A fitted model's guesses for real and hypothetical materials (not first-principles results).

With ML-DFT (r2SCAN), we obtain for Hf5Ge2C3 (R-3m) a mean linear thermal expansion at 300 K of 7 ppm/K.
Calculations on Gd3O4 (R3m) with ML-DFT (r2SCAN) yield a mean linear thermal expansion at 300 K of 9 ppm/K.
Calculations on MoOS (R3m, #160) with ML-r²SCAN, quasi-harmonic to first order yield a mean linear thermal expansion at 300 K by r2SCAN of 7 10⁻⁶/K.
With ML-r²SCAN, quasi-harmonic to first order, we obtain for Al5Ni4Ta7 (I-4m2, #119) a mean linear thermal expansion at 300 K by r2SCAN of 7 10⁻⁶/K.
With ML-DFT (r2SCAN), we obtain for NbW7 (Im-3m, #229) a mean linear thermal expansion at 300 K of 5 ppm/K.
Calculations on V2Ti14Ta7HfC16N8 (P-3m1, #164) with ML-DFT (r2SCAN) yield a mean linear thermal expansion at 300 K of 6 ppm/K.
Calculations on MnCdN3 (R-3, #148) with ML-r²SCAN, quasi-harmonic to first order yield a mean linear thermal expansion at 300 K by r2SCAN of 10 10⁻⁶/K.
With ML-r²SCAN, quasi-harmonic to first order, we obtain for Lu3S4 (I-43d) a mean linear thermal expansion at 300 K by r2SCAN of 18 10⁻⁶/K.
Calculations on Li2RbBO3 (Pnma, #62) with ML-r²SCAN, quasi-harmonic to first order yield a mean linear thermal expansion at 300 K by r2SCAN of 22 10⁻⁶/K.
With ML-r²SCAN, quasi-harmonic to first order, we obtain for Al2Ir3Ti3 (R-3m, #166) a mean linear thermal expansion at 300 K by r2SCAN of 8 10⁻⁶/K.
Calculations on GdVO3 (Pnma) with ML-r²SCAN+U yield a mean linear thermal expansion at 300 K of 8 ppm/K.
Calculations on MgP3 (Im-3, #204) with ML-DFT (r2SCAN) yield a mean linear thermal expansion at 300 K of 9 ppm/K.
With ML-r²SCAN, quasi-harmonic to first order, we obtain for Sc14Ti3Si6Sn2C2 (R-3m) a mean linear thermal expansion at 300 K by r2SCAN of 10 10⁻⁶/K.
Calculations on ScSi2TcPd2W4 (Cc, #9) with ML-DFT (r2SCAN) yield a mean linear thermal expansion at 300 K of 6 ppm/K.
Calculations on ZnCuAgGeSe4 (I-4, #82) with ML-r²SCAN+rVV10, quasi-harmonic to first order yield a mean linear thermal expansion at 300 K by r2SCAN of 8 10⁻⁶/K.
Calculations on Ba2MgTe3 (C2) with ML-r²SCAN+rVV10, quasi-harmonic to first order yield a mean linear thermal expansion at 300 K by r2SCAN of 16 10⁻⁶/K.